Task: estimate the ML-DFT-r2SCAN result for CsHSeO4 [P2_1/c].
Answer: electron Frohlich coupling 4.5

Task: estimate the ML-DFT-r2SCAN result for Ba2FeH6 [Fm-3m].
Answer: electron Frohlich coupling 3.39

Q: What does ML-DFT-r2SCAN give for RuAs4 [P-1]?
A: The electron Frohlich coupling is 0.148.

Task: estimate the ML-DFT-r2SCAN result for Ca2Co(PO4)2 [C2/m].
Answer: electron Frohlich coupling 13.3

Task: estimate the ML-r²SCAN+rVV10 and r²SCAN result for La2Te3O12 [Aem2].
Answer: electron Frohlich coupling 2.41

Task: estimate the ML-r²SCAN+rVV10 and r²SCAN result for Cs6Si3B2S10 [P2_1/c].
Answer: electron Frohlich coupling 5.6

Q: What does ML-DFT-r2SCAN give for InO2 [Pmc2_1]?
A: The electron Frohlich coupling is 1.65.

Q: What does ML-DFT-r2SCAN give for LuInO3 [P63cm]?
A: The electron Frohlich coupling is 1.46.

Q: What does ML-r²SCAN+rVV10 and r²SCAN give for MgZn4Te4S [Imm2]?
A: The electron Frohlich coupling is 0.352.

Q: What does ML-DFT-r2SCAN give for Ba3Mg3(TeO6)(VO4)2 [P321]?
A: The electron Frohlich coupling is 7.6.

Q: What does ML-DFT-r2SCAN give for Na2MgNiF6 [Fm-3m]?
A: The electron Frohlich coupling is 14.8.

Task: estimate the ML-r²SCAN+rVV10 and r²SCAN result for ScSiO2N [C2/m].
Answer: electron Frohlich coupling 3.47

Task: estimate the ML-DFT-r2SCAN result for K2ZnH6 [Fm-3m].
Answer: electron Frohlich coupling 2.72

Task: estimate the ML-DFT-r2SCAN result for ThGe2O6 [P63cm].
Answer: electron Frohlich coupling 1.79

Q: What does ML-r²SCAN+rVV10 and r²SCAN give for C12H15O2S4Sb [P-1]?
A: The electron Frohlich coupling is 4.0.

Q: What does ML-DFT-r2SCAN give for CdSO4 [Pmn2_1]?
A: The electron Frohlich coupling is 2.96.

Q: What does ML-DFT-r2SCAN give for Nb3SiAs2Au3 [F-43m]?
A: The electron Frohlich coupling is 0.116.

Q: What does ML-DFT-r2SCAN give for Cu6ZrWS8 [F-43m]?
A: The electron Frohlich coupling is 0.231.

Task: estimate the ML-r²SCAN+rVV10 and r²SCAN result for RaSn2As2 [P4_2mc].
Answer: electron Frohlich coupling 0.38

Q: What does ML-DFT-r2SCAN give for NaBaNH6 [F-43m]?
A: The electron Frohlich coupling is 4.1.

Task: estimate the ML-r²SCAN+rVV10 and r²SCAN result for Gd3ScGa2O9 [P21/c].
Answer: electron Frohlich coupling 3.8

Task: estimate the ML-DFT-r2SCAN result for Sr4In6O13 [Iba2].
Answer: electron Frohlich coupling 1.66

Q: What does ML-DFT-r2SCAN give for FeAs2 [Pnnm]?
A: The electron Frohlich coupling is 0.369.

Task: estimate the ML-DFT-r2SCAN result for C2O2Cl4 [P2_1/c].
Answer: electron Frohlich coupling 4.8

Task: estimate the ML-DFT-r2SCAN result for Sr3TeO6 [I-4].
Answer: electron Frohlich coupling 2.71

Task: estimate the ML-DFT-r2SCAN result for Cd2Bi6S2O13 [P1].
Answer: electron Frohlich coupling 3.12

Q: What does ML-DFT-r2SCAN give for Y2Be2GeO7 [P-421m]?
A: The electron Frohlich coupling is 2.05.

Task: estimate the ML-DFT-r2SCAN result for Sr2GeS3F2 [Pnma].
Answer: electron Frohlich coupling 3.07

Q: What does ML-DFT-r2SCAN give for Zn2GeS4 [I-42m]?
A: The electron Frohlich coupling is 0.74.

Task: estimate the ML-DFT-r2SCAN result for SrIn2S4 [Cccm].
Answer: electron Frohlich coupling 1.21

Q: What does ML-DFT-r2SCAN give for K3Y2TlGe2B8O22 [P-1]?
A: The electron Frohlich coupling is 3.9.

Task: estimate the ML-DFT-r2SCAN result for AcAgO3 [Pbcm].
Answer: electron Frohlich coupling 3.9